Estimates, from a fitted model

Worth remembering: BaNaC2 has an ML-estimated Debye temperature θ_D of 250 kelvins.
Worth remembering: InIO (space group P4/nmm) has an ML-estimated Debye temperature θ_D of 130 kelvins.